Within ML-r2SCAN, hexagonal YTcSi$_3$ (P6$_3$/mmc) is found to have a real part ε$_1$ of the complex permittivity for 633 nm light of 12.5.

Within ML-r2SCAN, Sc2PdGa7 (Pmmm) is found to have an imaginary dielectric function ε$_2$ (interband only) at 5 eV of 8.26.

Within ML-r²SCAN+rVV10, the P$\bar{4}$3m copper tantalum sulfide (110)/I4$_1$/a calcium tungstate (001) interface is found to have an interfacial dipole energy of 0.41 eV.

NiTi(PO4)2 (C2/m) was studied in ML-r2SCAN, where its elastic constant C$_{12}$ equals 46 GPa.